Machine-learning estimates, not calculations

Within ML-predicted r2SCAN+rVV10, cubic HoTl (110)/B2 NdHg (110) is found to have a work of separation of 2.13 J/m².
Cu3Au-type NbIr3 (111)/monoclinic ZrO2 (110) was studied in ML-predicted r2SCAN+rVV10 (remark: this method failed a lab check: work of separation), where its work of separation equals 1.91 J/m².
Within ML-predicted r2SCAN+rVV10, trigonal MgO2H2 (0001)/cubic LaN (100) is found to have a work of separation of 1 J/m².
orthorhombic MgTi2O5 (110)/orthorhombic AlGaN2 (100) [wurtzite (11-20)] was studied in ML-predicted r2SCAN+rVV10, where its work of separation equals 2.2 J/m².
α-Ti3AlC2 (0001)/cubic Laves phase ZrW2 (111) was studied in ML-predicted r2SCAN+rVV10, where its work of separation equals 5.5 J/m².
Pb (111) on MgAl2O4 (001) (spinel type) was studied in ML-predicted r2SCAN+rVV10 (remark: this method failed a lab check: a work of adhesion's change between two substrates), where its work of separation equals 0.41 J/m².
orthorhombic Y3Ge5 (010)/cubic NbO (100) was studied in ML-predicted r2SCAN+rVV10, where its work of separation equals 2.51 J/m².
rhombohedral CaCN2 (11-20)/orthorhombic CaSnO3 (010) was studied in ML-predicted r2SCAN+rVV10, where its work of separation equals 1.28 J/m².
Within ML-predicted r2SCAN+rVV10, Sr (111) on SiO2 (101) (α-cristobalite structure) (remark: this method failed a lab check: a work of adhesion's change between two substrates) is found to have a work of separation of 0.33 J/m².
Within ML-predicted r2SCAN+rVV10, cubic Nb3Pt (110)/trigonal GeO2 (01-11) (remark: this method failed a lab check: work of separation) is found to have a work of separation of 3.84 J/m².
body-centered cubic Li (110)/cubic LaSb (100) was studied in ML-predicted r2SCAN+rVV10, where its work of separation equals 1.03 J/m².
orthorhombic Ag2SO4 (011)/rhombohedral KLaTe2 (10-14) was studied in ML-predicted r2SCAN+rVV10, where its work of separation equals 0.99 J/m².